Crystal; Space group; System; Theory; Remark; Result
BaNi2(PO4)2; R-3, No. 148; -; ML-DFT-HSE06; -; estimated electronic band gap 5.6 eV
Sb60Se28Ge12 glass; -; -; ML-r²SCAN+D3; a learned potential made the glass; estimated bandgap energy with band tails omitted 1.0 eV
Mg7HgIn16Te16S16; C2; -; ML-HSEsol; -; estimated electronic band gap 1.9 eV
Nb3Os on top of AlP(001); -; -; ML-r²SCAN with HSE06 band edges; this method failed a lab check; Schottky barrier Φ_n 0.5 eV
Sc2MnC2; C2/m, No. 12; -; ML-DFT-r2SCAN; -; shear modulus μ 84 GPa
P63/mmc BaAgSb(0001) on R-3m RbTmS2(0001); -; -; ML-r²SCAN+rVV10 with HSE06 band edges; 4f levels left out; valence-band offset (film minus the substrate) 2.7 eV
MgIn15Ir2RhAu2; R-3m, No. 166; -; ML-DFT-r2SCAN; -; compression modulus 77 GPa
As in Cu at 800 K; -; -; ML-DFT-r2SCAN; -; ΔG_seg (bulk → GB) -0.6 eV
LiScSe2; P-3m1, No. 164; vacancy on the Se sublattice, optimal growth conditions for forming the defect; ML-r²SCAN with HSE06 band edges; further charges may be stable; formation energy (E_F = E_g/2) 0.4 eV
C2/m SrBi2O4(100) on Fm-3m BaF2(110), fit 2; -; -; ML-r²SCAN+rVV10 with HSE06 band edges; -; valence-band offset (film minus the substrate) 3.3 eV
ScGa2 on Si(001), with segregated Al; -; -; ML-r²SCAN with HSE06 band edges; this method failed a lab check; Schottky barrier Φ_n 0.2 eV
Cs4BeH6; Cm, No. 8; -; ML-GW (G0W0@r²SCAN); -; estimated electronic band gap 5.3 eV
Ba3SrAl4Si4H4; Cmc21; -; ML-r²SCAN+rVV10; -; compression modulus 49 GPa
R-3m RbLaSe2(0001) on R-3c LaAlO3(10-14); -; -; ML-r²SCAN+rVV10; this method failed a lab check; work of separation W_sep 0.3 J/m²
monolayer MoSi2N4 on VN(100); -; -; ML-r²SCAN+rVV10; -; unrelaxed work of separation W_sep 0.4 J/m²
PrCd(110) contact to Mg2Ge(111); -; -; ML-r²SCAN+rVV10 with HSE06 band edges; "this method failed a lab check; 4f levels left out"; Schottky barrier Φ_n 0.0 eV
CsKZn2Sb2; Cc; (31-1) surface; ML-r²SCAN+rVV10; -; specific surface energy 0.4 J/m²
Sc; P63/mmc; dilute Au solute; ML-DFT-r2SCAN; -; enthalpy of solution from the pure element -1.3 eV
K2Pb(SeO3)2; R-3m, No. 166; (01-15) slab; ML-r²SCAN+rVV10; -; ionization potential (IP) 5.4 eV
LaSc2GaAs3P; Pm, No. 6; -; ML-r²SCAN+rVV10; -; compression modulus 82 GPa
ErCu2In2; I4/mmm; -; ML-DFT-r2SCAN; 4f levels left out; estimated electronic band gap 0.0 eV
Ag6Pd5; Immm; (011) surface; an ML model of the study of adsorption in HSE06+D4 (starting from r²SCAN's structures); -; OH adsorption energy (HSE06+D4) 0.5 eV
P42/mnm MgF2(100) on P63/mmc MoSe2(0001), fit 2; -; -; ML-r²SCAN+rVV10 with HSE06 band edges; -; valence-band offset (film minus the substrate) -6.0 eV
Y3Pt7RhAu; Pnma, No. 62; -; ML-DFT-r2SCAN; -; intraband plasma frequency 3.1 eV
Cu3Au(111)/SiO2(110) (rutile structure); -; -; ML-r²SCAN+rVV10; this method failed a lab check; work of separation W_sep 0.8 J/m²
BaAgP; P-6m2; -; ML-DFT-HSE06; -; clamped-ion dielectric permittivity ε(∞) 10
Fr2HgPdCl6; I4/mmm, No. 139; -; ML-r²SCAN+rVV10; -; hole eff. mass 0.9 m_e
Sb50S21Zn16Si13 glass; -; -; ML-r²SCAN+rVV10; a learned potential made the glass; modulus of elasticity 38 GPa
Zr7SnO16; P1; (1-10) surface; ML-DFT-r2SCAN; -; ionization potential (IP) 6.7 eV
amorphous Sb16Mg16Ga7Se61; -; -; ML-DFT-HSE06; a learned potential made the glass; estimated bandgap energy with band tails omitted 2.3 eV
Ta8MnV16Co2; I4/mmm, No. 139; -; ML-DFT-r2SCAN; -; compression modulus 192 GPa
Y2Pt3Ge; R-3m, No. 166; -; ML-DFT-r2SCAN; -; intraband plasma frequency 4.8 eV